1. orthorhombic silver thiophosphate (Pmn2_1), neutral V(Ag), Ag-rich regime: ML-DFT-r2SCAN defect formation energy 0.64 eV